Machine-learning estimates, not calculations

P63/mmc Mg(0001) on P63mc ZnO(0001)B / surrogate r²SCAN+rVV10 (remark: this method failed a lab check: work of separation) / separation work: 2.3 J/m2
I4/mcm Zr2Ni(110) on P63mc Ru7B3(11-20) / surrogate r²SCAN+rVV10 / separation work: 5.4 J/m2
tetragonal Nb$_5$Se$_4$(100)/tetragonal Fe$_2$B(101) / surrogate r²SCAN+rVV10 / separation work: 1.7 J/m2
orthorhombic Sr$_2$PdO$_3$(001)/hexagonal ScAl$_3$C$_3$(0001) / surrogate r²SCAN+rVV10 / separation work: 1.7 J/m2
P63/mmc LiO(10-12) on Pnnm RuSb2(110) / surrogate r²SCAN+rVV10 / separation work: 1 J/m2
hexagonal BaAg$_5$(10$\bar{1}$0)/tetragonal Ba$_2$ZrO$_4$(110) / surrogate r²SCAN+rVV10 (remark: this method failed a lab check: work of separation) / separation work: 0.9 J/m2
monoclinic NbAs$_2$(20$\bar{1}$)/bcc Nb(100) / surrogate r²SCAN+rVV10 / separation work: 4 J/m2
perovskite NdScO$_3$(101)/tetragonal ZnGa$_2$Se$_4$(001) / surrogate r²SCAN+rVV10 / separation work: 1.7 J/m2
orthorhombic SrSn(010)/trigonal NiTe$_2$(0001) / surrogate r²SCAN+rVV10 / separation work: 1 J/m2
Pb(001) coating on CaF$_2$(111) / surrogate r²SCAN+rVV10 (remark: this method failed a lab check: a work of adhesion's change between two substrates) / ideal work of separation (W$_{sep}$): 0.3 J/m2
cubic LaSb(100)/rhombohedral CdCN$_2$(01$\bar{1}$2) / surrogate r²SCAN+rVV10 (remark: this method failed a lab check: work of separation) / separation work: 0.8 J/m2
R-3m RbPrSe2(10-14) on R-3m RbHoS2(10-11) / surrogate r²SCAN+rVV10 / separation work: 0.5 J/m2
R-3m Sb(0001) on F-43m InP(111)B / surrogate r²SCAN+rVV10 (remark: this method failed a lab check: work of separation) / separation work: 0.4 J/m2
hexagonal Nb$_3$Se$_4$(10$\bar{1}$0)/hexagonal WC(10$\bar{1}$0) / surrogate r²SCAN+rVV10 / separation work: 2 J/m2
L12 ThRh$_3$(111)/MAX-phase Zr$_2$InN(0001) / surrogate r²SCAN+rVV10 / separation work: 4.4 J/m2
scheelite-type CaZnF$_4$(001)/tetragonal AgTcO$_4$(001) / surrogate r²SCAN+rVV10 / separation work: 0.8 J/m2
hexagonal Nb$_4$AlC$_3$(0001)/tetragonal CaMoO$_4$(101) / surrogate r²SCAN+rVV10 (remark: this method failed a lab check: work of separation) / separation work: 1.7 J/m2
fcc Pd(110)/anti-Ruddlesden-Popper Ca$_4$P$_2$O(101) / surrogate r²SCAN+rVV10 (remark: this method failed a lab check: work of separation) / separation work: 2.7 J/m2
bcc Mo(100)/tetragonal InGaP$_2$(112) [zincblende (110)] / surrogate r²SCAN+rVV10 (remark: this method failed a lab check: work of separation) / separation work: 3.6 J/m2
hexagonal Ru(10$\bar{1}$0)/monoclinic BiO$_2$(100) / surrogate r²SCAN+rVV10 (remark: this method failed a lab check: work of separation) / separation work: 2.2 J/m2
I4/mmm TiH2(112) on Cmcm YGe3(010) / surrogate r²SCAN+rVV10 / separation work: 2.3 J/m2
tetragonal PaAs$_2$(001)/orthorhombic YGe$_3$(010) / surrogate r²SCAN+rVV10 / separation work: 1.9 J/m2
rhombohedral LaAlO$_3$(0001)/monoclinic ScTaO$_4$(010) / surrogate r²SCAN+rVV10 / separation work: 1.6 J/m2
R-3m Ti8C5(0001) on P63mc AlN(0001)A / surrogate r²SCAN+rVV10 (remark: this method failed a lab check: work of separation) / separation work: 4.5 J/m2
Fd-3m LuIr2(110) on P6/mmm MgB2(10-11) / surrogate r²SCAN+rVV10 / separation work: 3.7 J/m2
orthorhombic Ag$_2$O$_3$(010)/cubic Y$_2$Ti$_2$O$_7$(110) / surrogate r²SCAN+rVV10 / separation work: 1.5 J/m2
cubic Fe(110)/trigonal BaMg$_2$P$_2$(10$\bar{1}$1) / surrogate r²SCAN+rVV10 (remark: this method failed a lab check: work of separation) / separation work: 1.6 J/m2
rock-salt TbTe(100)/tetragonal YB$_4$(001) / surrogate r²SCAN+rVV10 / separation work: 1.9 J/m2
β-Ta$_2$N(11$\bar{2}$$\bar{1}$)/orthorhombic CaAg(001) / surrogate r²SCAN+rVV10 / separation work: 2.2 J/m2
orthorhombic SrBi$_2$Ta$_2$O$_9$(100)/cubic AgBr(100) / surrogate r²SCAN+rVV10 / separation work: 0.7 J/m2
cubic TiN(100)/spinel ZnRh$_2$O$_4$(100) / surrogate r²SCAN+rVV10 (remark: this method failed a lab check: work of separation) / separation work: 3.2 J/m2
hexagonal WSe$_2$(0001)/monoclinic As$_2$Se$_3$(010) / surrogate r²SCAN+rVV10 / separation work: 0.3 J/m2